Machine-learning estimates, not calculations

crystal & theory & remark & separation work [J/m2] \\
\hline
Hf(10$\bar{1}$1) covered by Ti$_3$AlC(110) & ML-predicted r2SCAN+rVV10 & - & 4.47 \\
Fd-3m HfMo2(111) on P63/mmc NbSe2(0001) & ML-predicted r2SCAN+rVV10 & - & 2.74 \\
BaNb$_4$O$_6$(100) covered by Hf$_2$Ge(211) & ML-predicted r2SCAN+rVV10 & - & 2.83 \\
SnO$_2$(100) covered by In(110) & ML-predicted r2SCAN+rVV10 & this method failed a lab check: work of separation & 1.01 \\
Ba$_2$PbO$_4$(110) covered by rhombohedral GeTe(11$\bar{2}$0) & ML-predicted r2SCAN+rVV10 & - & 1.01 \\
Nb$_2$Se$_9$(010) covered by ScSb(100) & ML-predicted r2SCAN+rVV10 & this method failed a lab check: work of separation & 0.67 \\
HoS(100) covered by PtSe$_2$(0001) & ML-predicted r2SCAN+rVV10 & - & 1.15 \\
Ti$_2$GaN(0001) covered by Ti(10$\bar{1}$1) & ML-predicted r2SCAN+rVV10 & - & 4.55 \\
Pm-3m BaSnO3(100) on P4/nmm LaOF(101) & ML-predicted r2SCAN+rVV10 & - & 1.33 \\
CuSe$_2$(101) covered by TiC(100) & ML-predicted r2SCAN+rVV10 & - & 1.11 \\
Pd(111) covered by TiSi(001) & ML-predicted r2SCAN+rVV10 & - & 4.2 \\
Pca21 ZrO2(100) on I-42m NiSi3P4(102) & ML-predicted r2SCAN+rVV10 & - & 0.94 \\